All values below are estimates from a machine-learned model of what the named method would give, not calculations or measurements. Some random noise has been added.

For the E_bind for neutral pair from neutral constituents (> 0 is attractive) of a phosphorus dopant on a gallium site next to a beryllium dopant on a gallium site in wurtzite gallium nitride, surrogate HSE yields 3.5 eV.
[surrogate HSE] The binding energy of the complex for neutral pair from neutral constituents (energy released on pairing) for H on O's site next to Sn on Si's site in ZrSiO4 (I41/amd) is about 1.0 eV.
For the (C(O) + Sb(Si)) complex in quartz (silica) (P3₂21, trigonal), the binding energy (neutral defects, positive = bound) at the surrogate HSE level of theory is 4.8 eV.
Within surrogate HSE, the binding energy Eb (energy cost of separating the pair) for neutral pair from neutral constituents for an O–Fe defect pair (O(i)–Fe(i)) in wurtzite gallium(III) nitride comes to about 2.9 eV.
The table lists the surrogate HSE binding energy (positive if they attract) (between neutral defects) for the chlorine–chlorine complex (Cl_O–Cl_i) in antiferrodistortive STO as 2.9 eV.
At the surrogate HSE level, the binding energy (positive if they attract) (between neutral defects) for a Bi–O defect pair (BiC–OC) in 4H-carborundum is about 0.1 eV.
Density functional theory with surrogate HSE puts the binding energy (positive if they attract) (between neutral defects) for the complex formed by Sc incorporated on the Si sublattice and Cu in an interstitial position in zinc-blende silicon carbide at 2.3 eV.
Property: binding energy (neutral pair from neutral constituents, positive if bound); system: interstitial Cl next to interstitial Ni in 2H-MoS2 (P63/mmc); surrogate HSE value: about 0.94 eV.
The predicted pairing energy for neutral defects (positive means attraction) for Cl on As's site next to interstitial Na in zinc-blende AlAs (F-43m), using surrogate HSE, is 0.9 eV.
The surrogate HSE value of the association energy for neutral defects (energy cost of separating the pair) for a pair made of Ru in an interstitial position and Pt in an interstitial position (Ruᵢ–Ptᵢ) in hexagonal La₂O₃ (P3̄m1) is 0.7 eV.
Result for an empty S lattice site in single-layer MoS$_{2}$ after capturing an extra Hf atom on the monolayer, surrogate HSE level, binding energy (cost of moving the two defects far apart, all species neutral): 2.7 eV.
The value we adopt for the surrogate HSE pairing energy (neutral defects, positive if bound) of a pair made of La incorporated on the Sn sublattice and a missing Sn atom in α-SnO (P4/nmm) is about 0.34 eV.
If you need the neutral-pair binding energy (positive when the pair is more stable than its separate neutral parts) for single-layer WS$_{2}$ with an extra Pd atom on the monolayer sitting right next to an extra B atom on the monolayer, surrogate HSE gives 2.0 eV.
Evaluating the pair binding energy (neutral defects, positive = bound) for a phosphorus-for-oxygen substitution next to a copper-for-cerium substitution in ceria (cerium(IV) oxide) (No. 225) with surrogate HSE gives 4.6 eV.
Using surrogate HSE, we find that the E_b (neutral defects, energy cost of separating the pair) for a complex of Cr replacing Sn and a vanadium interstitial in rutile SnO2 is 3.8 eV.
Applied to C on O's site next to Y on Zn's site in wurtzite ZnO (P63mc), surrogate HSE gives the pairing energy (neutral defects, isolated defects minus complex) as 1.46 eV.
